PdCuPt14 (P4/mmm)
functional: ML-r²SCAN
plasma frequency: 6.02 eV

Cd0.625Mg0.375S0.1875Se0.8125/InxGa1−xAs (x = 0.0625) heterostructure, (001) orientation, at the in-plane lattice constant of GaSb
functional: ML-HSE06 with spin–orbit coupling
remark: this method failed a lab check
electron barrier from the first layer into the second: -0.43 eV

film of P4_2/mnm TaO2(110) on C2/c CaGa4O7(100)
functional: ML-r2SCAN+rVV10 with HSE06 band edges
remark: this method failed a lab check
electron barrier: 0.76 eV

V2Te3 (R-3c), (01-12) surface
functional: ML-RPBE
adsorption energy of H by RPBE: 0.64 eV